Estimates, from a fitted model

Columns: ML-estimated fundamental gap [electronvolts]; ML-estimated enthalpy of formation [eV/atom]; ML-estimated atomic volume [Å³]
Eu1 La2 Te4: 0.99, -1.83, 34
CuGa₀.₇In₀.₃Se₂ (No. 122): 1.40, -0.55, 23
Al2Na2Bi2Se3Cl8: 2.18, -1.35, 27
Ag₆P₀.₉₅As₀.₀₅S₅Cl: 2.07, -0.28, 21
Ni2GeSe4: 0.67, -0.38, 18.9
Ba1 Se4 Sm2: 2.14, -2.23, 29
Ba₀.₃₇Ca₁.₆₃ZnWO₆: 3.60, -2.73, 12.1
Ca5 Nd4 S7 Te4: 2.17, -2.16, 28
Ag6 Cs2 Hf1 S6: 1.93, -0.78, 24
CeO₁.₈₈Co₀.₁₂: 2.80, -3.63, 13.9
GaSbSe₀.₃: 0.73, -0.30, 27
Cd2 Cr2 H2 O9: 2.55, -1.48, 12.9
Rb1 S6 Se5 Si3 Sm3: 2.48, -1.50, 26
In₀.₆Ga₀.₃As₀.₄P₀.₇: 1.32, -0.36, 24
Mn₀.₀₆TePb₀.₉₄: 0.37, -0.36, 33
RbIn₀.₉Mo₁.₁O₆: 3.50, -1.95, 18.0
Pb₀.₄Ca₀.₃Sr₀.₃Mo₀.₈Sn₀.₂O₄: 3.33, -2.24, 14.3
Ba1 N2 Ti1: 1.64, -1.48, 16.2
Li1 Na1 Se2 Zn1: 2.66, -1.16, 21
Mg₂As₀.₂Sb₀.₈N₃: 2.88, -0.59, 13.1
Ca1 Ga2 Ge1 S6: 3.18, -1.10, 22
Ag₀.₂₅Na₀.₇₅F₂: 2.20, -1.98, 13.0
Y0.1Yb0.9ClO: 4.89, -3.38, 18.0
AgLiMnS2: 2.11, -0.89, 18.8